Learned estimates of DFT results for real and hypothetical materials (not first-principles results)

We ran ML-r²SCAN+rVV10 on the (111) face of orthorhombic MgV in Cmcm and found that its work function φ is 3.9 eV.
We ran ML-HSE06+SOC on the In0.5625Al0.4375As0.4375P0.5625–In0.25Al0.0625Ga0.6875As heterointerface, pseudomorphic on GaSb(001) (remark: this method failed a lab check) and found that its valence band discontinuity ΔEv (positive if higher in In0.5625Al0.4375As0.4375P0.5625) is -0.4 eV.
We ran ML-r2SCAN on Hf9SnGe4 in I4/mcm and found that its modulus of rigidity (G) is 76 GPa.
When non-crystalline Co0.59In0.23Ga0.18 is calculated with ML-r2SCAN (remark: a learned potential made the glass), the dens. is 8.5 g/cm3.
We ran ML-r2SCAN on the (010) face of triclinic CaAl2SiS6 in P1 and found that its surface energy per unit area is 0.5 J/m^2.
We ran ML-r2SCAN on amorphous P58Ta42 oxide (remark: a learned potential made the glass) and found that its static dielectric constant is 10.
We ran ML-r²SCAN+D3 on Se0.46Ge0.36Te0.12Si0.06 glass (remark: a learned potential made the glass) and found that its formation energy is -0.1 eV/atom.
We ran ML-r²SCAN with HSE06 band edges on Ge vacancy in GeSeS in P42/m (in the growth that favours it most) (remark: further charges may be stable) and found that its defect formation energy at mid-gap is 1.9 eV.
When Ni solute in Ir at 900 K is calculated with ML-r2SCAN, the GB segregation free energy is -0.2 eV.
We ran ML-HSE06, on the structure from r²SCAN+U on monoclinic Ti2B2O7 in C2/m and found that its electronic dielectric constant is 4.6.
When hexagonal ordered MnSe0.75Te0.25 in P6_3mc is calculated with ML-r2SCAN, the isotopically pure average lattice thermal conductivity at room temperature (r2SCAN, BTE) is 4 W/(m·K).
When the (11-23) face of rhombohedral InGa2AlSn2Sb2 in R3m is calculated with ML-r2SCAN, the surface energy per unit area is 0.7 J/m^2.
We ran ML-r2SCAN on Sr2EuW2O8(AsO4) in I41/a and found that its εs is 12.
When trigonal Ba2Rh12Bi7 in P-3 is calculated with ML-r2SCAN, the estimated bandgap is 0.0 eV.
We ran ML-r²SCAN+rVV10 with HSE06 band edges on the HfTe2/monolayer MoSi2N4 contact (remark: this method failed a lab check) and found that its ΦBn is 1.2 eV.
When orthorhombic NaMgH3 in Pnma is calculated with ML-HSE06, the estimated bandgap is 4.5 eV.